Neural-network predictions for possibly hypothetical materials (not first-principles results):

With ML-r²SCAN with HSE06 band edges, we obtain for the Ge(100)–Sc interface (remark: this method failed a lab check) a Schottky barrier to the conduction band of 0.2 eV. With ML-r²SCAN with HSE06 band edges, we obtain for the 4H-SiC(000-1)–TiGe2 interface (remark: this method failed a lab check) a Schottky barrier to the conduction band of 1.2 eV. Calculations on the α-Ga2O3(0001)–NiAs2 interface with ML-r²SCAN with HSE06 band edges (remark: this method failed a lab check) yield a Schottky barrier to the conduction band of 1.9 eV. With ML-r²SCAN with HSE06 band edges, we obtain for the β-Ga2O3(100)–Zr5Te4 interface (remark: this method failed a lab check) a Schottky barrier to the conduction band of 0.1 eV. Calculations on La2Sb on diamond(111) with ML-r²SCAN with HSE06 band edges (remark: this method failed a lab check) yield a Schottky barrier to the conduction band of 3.9 eV. Calculations on the InAlP2(001)–TiGa3 interface with ML-r²SCAN with HSE06 band edges (remark: this method failed a lab check) yield a Schottky barrier to the conduction band of 1.0 eV. With ML-r²SCAN with HSE06 band edges, we obtain for the GaN(10-10)–YPt2 interface (remark: this method failed a lab check) a Schottky barrier to the conduction band of 1.4 eV. With ML-r²SCAN with HSE06 band edges, we obtain for the Cd2SeTe(001)–Au2Bi interface (remark: this method failed a lab check) a Schottky barrier to the conduction band of 0.1 eV. Calculations on the AlN(10-10)–AuGa interface with ML-r²SCAN with HSE06 band edges (remark: this method failed a lab check) yield a Schottky barrier to the conduction band of 2.7 eV. With ML-r²SCAN with HSE06 band edges, we obtain for the 3C-SiC(100)–PdGa interface (remark: this method failed a lab check) a Schottky barrier to the conduction band of 0.7 eV. Calculations on the 6H-SiC(0001)–Ni3B interface with ML-r²SCAN with HSE06 band edges (remark: this method failed a lab check) yield a Schottky barrier to the conduction band of 1.2 eV. Calculations on the SiGe(110)–Mg5Ga2 interface with ML-r²SCAN with HSE06 band edges (remark: this method failed a lab check) yield a Schottky barrier to the conduction band of 0.7 eV. With ML-r²SCAN with HSE06 band edges, we obtain for the Ge(100)–ErZn12 interface (remark: this method failed a lab check; 4f levels left out) a Schottky barrier to the conduction band of 0.4 eV. With ML-r²SCAN with HSE06 band edges, we obtain for the F-terminated diamond(111)–YSe interface (remark: this method failed a lab check) a Schottky barrier to the conduction band of 0.6 eV. Calculations on HfW2 on diamond(001) with ML-r²SCAN with HSE06 band edges (remark: this method failed a lab check) yield a Schottky barrier to the conduction band of 4.0 eV. Calculations on HfH2 on AlN(000-1) with ML-r²SCAN with HSE06 band edges (remark: this method failed a lab check) yield a Schottky barrier to the conduction band of 2.4 eV. Calculations on the Si(100)–YNi3 interface with ML-r²SCAN with HSE06 band edges (remark: this method failed a lab check) yield a Schottky barrier to the conduction band of 0.3 eV. Calculations on the ZnO(000-1)–Al interface with ML-r²SCAN with HSE06 band edges (remark: this method failed a lab check) yield a Schottky barrier to the conduction band of -0.3 eV. Calculations on the ZnTe(001)–Ta2Co interface with ML-r²SCAN with HSE06 band edges (remark: this method failed a lab check) yield a Schottky barrier to the conduction band of 1.5 eV. With ML-r²SCAN with HSE06 band edges, we obtain for Sc3CoC4 on GaAs(001) (remark: this method failed a lab check) a Schottky barrier to the conduction band of 0.4 eV. With ML-r²SCAN with HSE06 band edges, we obtain for the GaN(000-1)–Sc5Si3 interface (remark: this method failed a lab check) a Schottky barrier to the conduction band of 0.7 eV. With ML-r²SCAN with HSE06 band edges, we obtain for the diamond(111)–Mg interface (remark: this method failed a lab check) a Schottky barrier to the conduction band of 4.3 eV. Calculations on the InGaP2(001)–TaTe2 interface with ML-r²SCAN with HSE06 band edges (remark: this method failed a lab check) yield a Schottky barrier to the conduction band of 1.0 eV. With ML-r²SCAN with HSE06 band edges, we obtain for the c-BN(110)–HfH2 interface (remark: this method failed a lab check) a Schottky barrier to the conduction band of 3.3 eV. With ML-r²SCAN with HSE06 band edges, we obtain for the InGaAs2(001)–LuSi interface (remark: this method failed a lab check) a Schottky barrier to the conduction band of -0.3 eV. With ML-r²SCAN with HSE06 band edges, we obtain for WIr3 on AlN(10-10) (remark: this method failed a lab check) a Schottky barrier to the conduction band of 3.0 eV. With ML-r²SCAN with HSE06 band edges, we obtain for ZrW2 on Si(001), with segregated Sc (remark: this method failed a lab check) a Schottky barrier to the conduction band of 0.3 eV. With ML-r²SCAN with HSE06 band edges, we obtain for the AlGaN2(0001)–Ir interface (remark: this method failed a lab check) a Schottky barrier to the conduction band of 2.8 eV. Calculations on the AlN(0001)–NbB interface with ML-r²SCAN with HSE06 band edges (remark: this method failed a lab check) yield a Schottky barrier to the conduction band of 2.8 eV. Calculations on the ZnO(0001)–YGe interface with ML-r²SCAN with HSE06 band edges (remark: this method failed a lab check) yield a Schottky barrier to the conduction band of -0.5 eV. Calculations on the H-terminated diamond(100)–Zr3Au interface with ML-r²SCAN with HSE06 band edges (remark: this method failed a lab check) yield a Schottky barrier to the conduction band of 4.4 eV. With ML-r²SCAN with HSE06 band edges, we obtain for the Si(110)–AuZn interface (remark: this method failed a lab check) a Schottky barrier to the conduction band of 0.7 eV.